Estimates, from a fitted model

Columns: ML-estimated thermal expansion coefficient α [×10⁻⁶ K⁻¹]; ML-estimated compression modulus [gigapascals]; ML-estimated formation enthalpy per atom [eV per atom]
manganese molybdenum oxide Mn2MoO5 | 12 97 -2.05
Zr2Sn2Rh | 11 122 -0.80
Pb0.51Ga0.49Te | 17 30.2 -0.39
Zr3SiC2 | 7.8 174 -1.01
BaH4N2 | 19 24.3 -0.55
Ca3La3B2N7 | 10 94 -1.42
La2C2.881Si0.05 | 10 90 -0.35
copper silicide Cu31Si12 (P321) | 17 139 -0.09
Fe2(SO3)3 | 13 41.0 -1.49
lanthanum boride LaB2 | 7.1 127 -0.55
Nb2Pr2Sb2O11 | 9 106 -2.78
Mg3.49Y0.01Sb1.7Bi0.3 | 22 41.1 -0.46
sodium nickel titanium oxide Na0.94Ni0.42Ti0.58O2 | 13 119 -2.43
Cd3N2 | 14 112 0.25
CsYb(MoS4)2 | 18 21.1 -1.02
PdBr1.9I0.1 | 24 15.3 -0.44
NdHSeO5 | 14 75 -1.98
aluminum platinum carbide Al3.5Pt0.5C3 | 6.5 180 -0.37
BaSr(RuS3)2 | 14 63 -1.22
potassium indium antimonide K3InSb2 | 26 18.1 -0.50
Ba0.999Ca0.001CO3 | 22 49.2 -2.55
barium terbium nickel oxide BaTbNiO4 (I4/mmm) | 12 124 -2.71
nickel zinc oxide Ni0.08Zn0.92O | 5.5 144 -1.75
LiTi12TeN4 (P-1) | 10 154 -1.04
Ca4GaB3O10 | 9 98 -3.06
strontium silver telluride SrAg2Te2 | 18 42.4 -0.83
Ni3As0.12V1.88O8 | 9 140 -1.88
titanium vanadium rhodium fluoride Ti0.3V0.7RhF6 | 19 23.6 -2.51
Sc2Ti3H2Se10 | 16 39.7 -1.22
La6Zr2S4O21 | 11 103 -3.07
Sr0.67Ca0.33CO3 | 21 66 -2.53
SiRh3 | 10 251 -0.55